Estimated by a model fitted to DFT

| formula | method | remark | result |
|---|---|---|---|
| cubic CaO (100)/orthorhombic Rh2S3 (100) | ML-predicted r2SCAN+rVV10 | - | separation work 0.67 J m-2 |
| tetragonal Cu2ZnGeSe4 (001)/orthorhombic Ca2SnO4 (010) | ML-predicted r2SCAN+rVV10 | - | separation work 1.14 J m-2 |
| tetragonal RuO2 (100)/tetragonal La2O2Te (103) | ML-predicted r2SCAN+rVV10 | this method failed a lab check: work of separation | separation work 1.48 J m-2 |
| Au (111) on a Ti-terminated CaTiO3 (010) substrate | ML-predicted r2SCAN+rVV10 | this method failed a lab check: a work of adhesion's change between two substrates | ideal work of separation (W_sep) 0.81 J m-2 |
| rhombohedral Bi3Se4 (0001)/orthorhombic ZnAs (010) | ML-predicted r2SCAN+rVV10 | this method failed a lab check: work of separation | separation work 0.42 J m-2 |
| cubic YbHg (100)/cubic La (111) | ML-predicted r2SCAN+rVV10 | - | separation work 2.17 J m-2 |
| Ba (110) on a HfSi (111) substrate | ML-predicted r2SCAN+rVV10 | this method has passed no lab check, and failed one on pairs that react | ideal work of separation (W_sep) 1.59 J m-2 |
| P63/mmc LiO(0001) on P-3m1 BaMg2P2(10-11) | ML-predicted r2SCAN+rVV10 | - | separation work 0.98 J m-2 |